CaSe2O5 in P21/c, Sb on Se's site, in the growth that favours it most | ML-r2SCAN with HSE06 band edges (remark: further charges may be stable) | formation energy with Fermi level in mid gap: 1.34 eV
monoclinic Y3ONS2 in C2/m, oxygen antisite on the sulfur site, optimal growth conditions for forming the defect | ML-r2SCAN with HSE06 band edges (remark: further charges may be stable) | formation energy with Fermi level in mid gap: 1.08 eV
monoclinic RbTaO3 in C2/m, substitutional ruthenium on the tantalum site, optimal growth conditions for forming the defect | ML-r2SCAN with HSE06 band edges (remark: further charges may be stable) | formation energy with Fermi level in mid gap: 1.04 eV
orthorhombic P4Se3 in Pnma, substitutional silicon on the phosphorus site | an ML model of the study of a defect (r2SCAN+rVV10, against HSE06's band edges) (remark: further charges may be stable) | defect's formation energy in mid-gap, under the growth that favours it: 1.73 eV